Crystal; Symmetry; Functional; Remark; Result
monoclinic Bi₄Fe₂La₂Sr₃B₄O₂₁; Cm, no. 8; ML-r2SCAN+U; -; shear modulus G 50 GPa
a-HfSiO₄ with a crystalline TaZr overlayer; -; ML-r²SCAN; "a learned potential made the glass; this method failed a lab check"; EWF 3.98 eV
orthorhombic Al₂Fr₂As₂O₇; Imm2, no. 44; ML-r²SCAN; -; hole mass 5.6 m_e
orthorhombic ZnKRbH₄; Cmcm, no. 63; ML-r²SCAN; -; average electron effective mass 0.63 m_e
FeAlB2As4O16; I-4; ML-r2SCAN+U; -; incompressibility 30.5 GPa
trigonal Zn(OH)₂·H₂O; P31c, no. 159; ML-r2SCAN+U; -; shear modulus G 11.9 GPa
tetragonal InSc₄P₅; I4, no. 79; ML-r2SCAN+rVV10; -; ΔHf -1.33 eV/atom
monoclinic Au₅PtRb₆Sb₄; P2/m, no. 10; ML-r2SCAN+rVV10; -; ΔHf -0.47 eV/atom